Estimates for ideal, clean interfaces

I4/mmm La2BiO2(103) on I4/mcm Pt3Ge(211) by surrogate r2SCAN+rVV10 => work of separation 1.8 J/m2
cubic SrF2 (111) covered by cubic TiIr3 (111) by surrogate r2SCAN+rVV10 (remark: this method failed a lab check: work of separation) => work of separation 0.66 J/m2
I41md NbAs(103) on Fd-3m MgCu2(100) by surrogate r2SCAN+rVV10 => work of separation 2.21 J/m2
ε-GaSe (0001) covered by B2 PrCd (100) by surrogate r2SCAN+rVV10 (remark: this method failed a lab check: work of separation) => work of separation 1.5 J/m2